crystal & space group & theory & result \\
\hline
PbRaNb2O8 & I-4 & ML-DFT (r2SCAN) & electronic part of the relative permittivity at the r²SCAN level 4.26 \\
Th6Te5Pt9S6 & P-1, #2 & ML-r2SCAN+rVV10 & K_0 93 GPa \\